Estimates, from a fitted model

# ML-estimated bulk modulus [GPa]
ordered Zn₀.₈₇₅Hg₀.₁₂₅Se is 62
Zn₀.₀₈Hg₀.₉₂Se is 55
AuCa is 52
Ti4V2O is 170
Co₇SmO₁₂ is 230
KSbP₂Se₅.₆₄S₀.₃₆ (No. 4) is 19
As₄O₁₁Sb₂ is 30
Ti₀.₄₄Mn₂.₅₆ is 120